Properties predicted by machine learning (not calculations)

When CoB2W4O16 [P-1, no. 2] is calculated with ML-HSE06, the electronic part of the relative permittivity (εel) is 4.3.
We ran ML-r²SCAN on TiGa3Pd2O10 [C2/c, no. 15] and found that its electronic part of the relative permittivity (εel) is 7.4.
When Ca4Al6O12Te [I-43m, no. 217] is calculated with ML-HSE06, the electronic part of the relative permittivity (εel) is 2.8.
We ran ML-r²SCAN on CaAl6Te10 [C2, no. 5] and found that its r2SCAN-calculated ε_inf is 6.4.
When ordered Hf0.5Zr0.5CoSb [P-4m2, no. 115] is calculated with ML-HSE06, the electronic part of the relative permittivity (εel) is 16.
We ran ML-HSE06 on Cd2Ga2O5 [R3m] and found that its electronic part of the relative permittivity (εel) is 4.1.
We ran ML-r²SCAN on Li2CuSb [F-43m, no. 216] and found that its r2SCAN-calculated ε_inf is 15.
When Ca3MgB2O9 [P21/c, no. 14] is calculated with ML-r²SCAN, the electronic part of the relative permittivity (εel) is 2.9.
We ran ML-HSE06 on SrNbVO6 [P21/c, no. 14] and found that its electronic part of the relative permittivity (εel) is 3.9.
We ran ML-r²SCAN on Na5HfAs3 [P21/c, no. 14] and found that its electronic part of the relative permittivity (εel) is 6.7.
We ran ML-r2SCAN and r2SCAN+rVV10 on Y2TeO2 [Immm, no. 71] and found that its electronic part of the relative permittivity (εel) is 5.7.
When Np3UBr8Cl4 [Cmcm, no. 63] is calculated with ML-r²SCAN, the r2SCAN-calculated ε_inf is 4.3.
When FeIn2CoO6 [R3] is calculated with ML-r2SCAN+U and HSE06, the electronic part of the relative permittivity (εel) is 5.2.
When Ba2RaSr3Si6O18 [I4mm] is calculated with ML-HSE06, the electronic part of the relative permittivity (εel) is 2.7.
We ran ML-r²SCAN on Na4RaSb2 [R-3m, no. 166] and found that its r2SCAN-calculated ε_inf is 7.7.
When LiBaCl3 [R3c, no. 161] is calculated with ML-r²SCAN, the electronic part of the relative permittivity (εel) is 3.0.